Learned estimates of DFT results for materials that may not exist.

We ran ML-r²SCAN+rVV10 with HSE06 band edges on the point defect Al(Zn) in MgZnSe2 (R3m) (remark: further charges may be stable) and found that its transition level above valence band (+1/0) is 2.7 eV.
We ran ML-r²SCAN with HSE06 band edges on W vacancy in BaWN3 (P1) (remark: further charges may be stable) and found that its transition level above valence band (+1/0) is 1.4 eV.
We ran ML-DFT-HSE06 on the point defect Cl(O) in Pd(NO3)2 (P2_1/c) (remark: further charges may be stable) and found that its transition level above valence band (+1/0) is 0.8 eV.
We ran ML-r²SCAN+rVV10 with HSE06 band edges on the point defect Sn(Al) in AlGeP (P4_2/m) (remark: further charges may be stable) and found that its transition level above valence band (+1/0) is 1.1 eV.